Compound; Functional; Remark; Contact angle [degrees]
Pb(001) deposited on NbSi2(0001); ML-r2SCAN+rVV10; this method failed a lab check; 0
NiAl(110) deposited on ZnAl2O4(001); ML-r2SCAN+rVV10; this method failed a lab check; 122
Ni(001) on N-ended Ta2N(0001) (ε-Fe2N structure); ML-r2SCAN+rVV10; this method failed a lab check; 86
Sc(0001) deposited on SrSnO3(001); ML-r2SCAN+rVV10; this method failed a lab check; 3